Estimates for ideal, clean interfaces

| Compound | Method | Remark | Work of separation [J/m²] |
|---|---|---|---|
| Sr (111) on top of MgO (001) | ML-predicted r2SCAN+rVV10 | this method failed a lab check: a work of adhesion's change between two substrates | 0.27 |
| R-3m LiPb (01-12)/Pm-3m TbZn (110) interface | ML-predicted r2SCAN+rVV10 | - | 1.77 |
| Cu(001) on LaAlO3(10−10) (rhombohedral perovskite structure) | ML-predicted r2SCAN+rVV10 | this method failed a lab check: a work of adhesion's change between two substrates | 1.01 |
| P4/mbm Ta3B2(110) on P42/mnm MgF2(110) | ML-predicted r2SCAN+rVV10 | this method failed a lab check: work of separation | 0.94 |
| P63/mmc Re (0001)/P6/mmm TaB2 (0001) interface | ML-predicted r2SCAN+rVV10 | - | 5.64 |
| Fm-3m NaBr (100)/R-3c TeO3 (10-11) interface | ML-predicted r2SCAN+rVV10 | - | 0.54 |
| Pbcn V2C (010)/P-3c1 Mg4Nb2O9 (0001) interface | ML-predicted r2SCAN+rVV10 | this method failed a lab check: work of separation | 1.9 |
| P-3m1 CaMg2Bi2 (10-11)/P42/mnm TiO2 (100) interface | ML-predicted r2SCAN+rVV10 | - | 0.84 |
| Fm-3m HfB12 (100)/P6/mmm ZrB2 (11-20) interface | ML-predicted r2SCAN+rVV10 | - | 4.58 |
| I4/mcm Ta5Si3 (110)/I4/mcm Nb5Si3 (110) interface | ML-predicted r2SCAN+rVV10 | - | 6.03 |
| Fm-3m HfC (100)/F-43m AlP (110) interface | ML-predicted r2SCAN+rVV10 | this method failed a lab check: work of separation | 1.44 |
| P213 CoSi (100)/Pm-3m TmAu (100) interface | ML-predicted r2SCAN+rVV10 | - | 3.37 |
| Pm-3m NiAl(110) on Pm-3m TmMg(100) | ML-predicted r2SCAN+rVV10 | - | 2.84 |
| Pnma PdGe (111)/I41md NbP (001) interface | ML-predicted r2SCAN+rVV10 | - | 3.5 |
| Fd-3m ZrMo2(100) on P4/mmm FePt(101) | ML-predicted r2SCAN+rVV10 | - | 3.81 |
| P-6m2 MoP (10-11)/Pbcn CaB2O4 (001) interface | ML-predicted r2SCAN+rVV10 | this method failed a lab check: work of separation | 0.74 |